{"compound": "AgCuIn2S4", "space_group": "I-4, no. 82", "system": "at 300 kelvin", "method": "ML-r²SCAN", "isotopically pure lattice thermal conductivity [W/(m K)]": 2.35}